Estimates, from a fitted model

# ML-estimated direct gap [eV]; ML-estimated total thermal conductivity [W m⁻¹ K⁻¹]; ML-estimated volume per atom [Å³]; ML-estimated enthalpy of formation from the elements [eV per atom]; ML-estimated band-gap energy [eV]
Pnma LaSeBr | 3.0, 1.0, 29.5, -2.32, 2.9
ZnGe4N6 | 3.7, 19, 12.18, -0.25, 3.2
Na3BeSn2Sb3 | 0.76, 1.4, 27.8, -0.27, 0.55
Rh0.4Ga1.6O3 | 3.4, 6.1, 10.41, -1.98, 3.0
In0.08Sn0.92S | 1.3, 0.9, 24.8, -0.49, 1.1
BeSnTe2 | 1.0, 2.2, 26.9, -0.31, 0.78
C6H16I2P2Si | 4.7, 1.8, 13.18, -0.18, 4.1
Ba2MoO5 | 3.7, 1.6, 15.92, -2.80, 3.5
Rb2BiAgI5.16Br0.84 | 2.1, 0.28, 41.0, -0.96, 1.9
Al6Se7 | 2.6, 5.4, 24.3, -0.95, 2.5
KSe | 2.2, 1.1, 35.3, -1.10, 1.7
CaErCuI3 | 1.8, 0.78, 32.4, -1.25, 1.7
Lu5Ru2O12 (#12) | 1.1, 3.1, 12.35, -2.97, 0.76
BaO3 | 4.3, 1.6, 15.58, -1.63, 3.7
K2Mn3Mo3PtN8 | 1.5, 6.5, 15.33, -0.42, 1.2
Tm2Cu2S5 | 2.0, 1.5, 20.1, -1.44, 1.9
Al0.44Ga0.56As | 2.0, 14, 22.6, -0.51, 2.0
ZrPCl | 1.8, 5.3, 22.9, -1.68, 1.4
Zn0.7Cd0.3O | 2.4, 12, 13.04, -1.63, 2.7
La2SnS5 | 1.3, 1.3, 22.3, -1.76, 1.5
RbAg3P2Se5 | 2.1, 0.38, 25.4, -0.39, 2.2
GdN2Ag2 | 1.3, 4.5, 14.61, -0.36, 1.0
Rb2Li3GaO4 | 5.5, 2.0, 13.64, -2.03, 5.0
Ti0.2Sn0.8Se2 | 1.0, 1.5, 25.4, -0.56, 0.9
FeCrO2 | 2.1, 6.5, 10.58, -1.81, 1.9
RhCO | 1.7, 15, 11.97, -0.47, 1.9
DyMgCuS3 | 2.5, 1.3, 19.22, -1.62, 2.5
PdGeS4 | 2.1, 15, 21.2, -0.36, 1.7
Ba0.99Ag0.01O | 3.3, 1.9, 21.1, -2.84, 3.9
NiAl2N4 | 2.3, 14, 9.85, -0.75, 1.9
TeH2 | 3.2, 4.8, 20.9, 0.10, 3.2
Rb3Ge4B2O13 | 5.6, 2.3, 13.88, -2.23, 5.1